Learned estimates of DFT results (not first-principles results)

When GaInLu [P-62m] is calculated with ML-r2SCAN, the permittivity at 633 nm (ε1) is 0.0.